These calculated values have been blurred a little, so none is exact

crystal  space group  system  method  remark  +1/0 ionization level above the VBM [eV]
4H-SiC  P63mc  Ga at a Si site beside Be on the Si site  approximate HSE06  Be_Si–Ga_Si(+1) may not be converged; at or just beyond a band edge in HSE06  0.25